Properties predicted by machine learning.

Pnma Sb2Se3(100) covered by P6/mmm YSi2(10-11) / ML-r2SCAN+rVV10 (remark: this method failed a lab check) / W_sep: 0.5 J m-2
Pnma Ir3Si4(100)/Fm-3m Cs2TeCl6(110) / ML-r2SCAN+rVV10 with HSE06 band edges (remark: this method failed a lab check) / φ_Bn: 0.9 eV
YTlI bilayer / ML-r2SCAN+rVV10 (remark: this method failed a lab check) / work of separation W_sep: 0.26 J m-2
K(110) coating on PbF2(110) (fluorite structure) / ML-r2SCAN+rVV10 with HSE06 band edges / φ_Bn: 1.1 eV
Rh3H4InN3 in Pna21, #33 / ML-r2SCAN+rVV10 / ΔH_f: -0.1 eV per atom
Zn3Ga2N4 in P63/mmc, #194 / ML-r²SCAN / shear modulus: 82 GPa
a-S63Ge22Ga15 / ML-HSE06 (remark: a learned potential made the glass) / predicted band gap E_g excluding band-tail states: 2.8 eV
a-Te58Si42 / an ML model of a learned potential / density (d): 4.1 g cm⁻³